At the ML-r2SCAN, quasi-harmonic to first order level, MgFeGe [P-62m] shows a r2SCAN-calculated average linear thermal expansivity at T = 300 K of 15.8 ppm/K.
According to ML-r2SCAN, quasi-harmonic to first order, CaLu₂O₄ [Pnma] has a r2SCAN-calculated average linear thermal expansivity at T = 300 K of 11.2 ppm/K.
At the ML-r2SCAN level, RhPd2Pt [P4/mmm] shows an αV/3 at 300 K of 10.9 ppm/K.
According to ML-r2SCAN, quasi-harmonic to first order, RhIrTe₂ [P-6m2] has a r2SCAN-calculated average linear thermal expansivity at T = 300 K of 11.2 ppm/K.